Formula, Space group, Method, Ordinary index no at 589 nm (E ⊥ c)
rhombohedral manganese aluminum zinc sulfide MnAl6ZnS11, "R3m, #160", ML-r2SCAN shifted to the HSE06 gap, 2.41